Surrogate-model predictions

With surrogate r2SCAN+rVV10, we obtain for I4/mmm TiAl3(001) on Cm AlGa3N4(010) [wurtzite (11-20)] (remark: this method failed a lab check: work of separation) a work of separation of 3 J/m².

With surrogate r2SCAN+rVV10, we obtain for B-terminated MgB2(0001) (aluminium diboride type) with an Y(0001) overlayer (remark: this method has passed no lab check, and failed one on pairs that react) a work of separation of 5 J/m².

Calculations on LiH(100) on top of Gd3GaO6(110) with surrogate r2SCAN+rVV10 yield a work of separation of 0.6 J/m².

With surrogate r2SCAN+rVV10, we obtain for Im-3m Nb(110) on R-3m TlBiS2(10-14) (remark: this method failed a lab check: work of separation) a work of separation of 3.1 J/m².

Calculations on ErMg(100) on top of polar orthorhombic ZrO2(100) with surrogate r2SCAN+rVV10 (remark: this method failed a lab check: work of separation) yield a work of separation of 3 J/m².

Calculations on Cr5B3(112) on top of Mo2GaC(0001) with surrogate r2SCAN+rVV10 yield a work of separation of 5.6 J/m².

With surrogate r2SCAN+rVV10, we obtain for TiN(100) on top of BaZnF4(110) (remark: this method failed a lab check: work of separation) a work of separation of 1 J/m².

With surrogate r2SCAN+rVV10, we obtain for TaN(10-10) (P-6m2) on top of Li2S(110) (remark: this method failed a lab check: work of separation) a work of separation of 0.7 J/m².